Properties predicted by machine learning for real and hypothetical materials.

[ML-r2SCAN+rVV10] Mg2Ga2Se3S2 (Fdd2): bulk modulus B0 = 45.4 GPa
[ML-DFT-r2SCAN] AlF3 (#167) (remark: without LO-TO splitting): highest-frequency Γ mode without LO–TO splitting = 680 cm^-1
[ML-DFT-r2SCAN] V (#223), isolated Ru impurity: solution energy E_sol (elemental solute reference) = -1.08 eV
[ML-DFT-r2SCAN] Ti8Mo2Nb (#12), Mo–Ti antisite pair, charge: 0: site-exchange energy for two neighboring atoms = -0.20 eV
[ML-DFT-HSE06] LuLiO2 (#166): ε(0) = 23.9
[ML-r2SCAN with HSE06 band edges] Tl2Pd3PtS6 (#164), Pt vacancy (VPt) (remark: further charges may be stable): (+/0) donor level above the valence band = 0.40 eV
[ML-r2SCAN and r2SCAN+rVV10] ZnBe2SeS2 (#36): optical dielectric constant = 5.34
[ML-r2SCAN+rVV10 with HSE06 band edges] tetragonal PtS(001) covered by orthorhombic Au2O3(110), coincidence cell 2: ΔEv (Au2O3 relative to PtS) = -0.55 eV
[ML-DFT-r2SCAN] Ca3La6Ga2Ag12 (#65): Drude plasma frequency = 2.85 eV
[ML-r2SCAN+rVV10 with HSE06 band edges] tetragonal SnO(001) covered by cubic PtIn2(111) (remark: this method failed a lab check): electron Schottky barrier = -0.22 eV
[ML-DFT-r2SCAN] (101)-oriented HfNi3 surface (#139): work function = 4.45 eV
[ML-DFT-r2SCAN] GeRu2O5 (#31), Ge–Ru antisite pair, charge: 0: site-exchange energy for two neighboring atoms = 1.50 eV
[ML-DFT-HSE06] In15ZnTe16 (#229): estimated band gap = 0.00 eV
[ML-r2SCAN+D3] amorphous Ga31Ge10Se59 (remark: a learned potential made the glass): ΔEf = -0.51 eV/atom
[ML-HSE06+SOC] junction between In0.1875Ga0.8125As0.9375Sb0.0625 and In0.625Ga0.375As0.4375P0.5625, strained to Si0.25Ge0.75 (001) (remark: this method failed a lab check): ΔEv (In0.1875Ga0.8125As0.9375Sb0.0625 relative to In0.625Ga0.375As0.4375P0.5625) = 0.30 eV
[ML-r2SCAN+rVV10 with HSE06 band edges] Bi(0001) on LaAlO3(10−14) (rhombohedral perovskite structure): electron Schottky barrier = 1.85 eV